Estimates for ideal, clean interfaces

crystal  theory  remark  result
Sn(100) on CeO2(110) (fluorite structure)  ML-predicted r2SCAN+rVV10  this method failed a lab check: a work of adhesion's change between two substrates  ideal work of separation (W_sep) 1 J m-2
TaB(010) (Cmcm)/LaZn₅(112̄1) (P6/mmm) interface  ML-predicted r2SCAN+rVV10  -  separation work 3.5 J m-2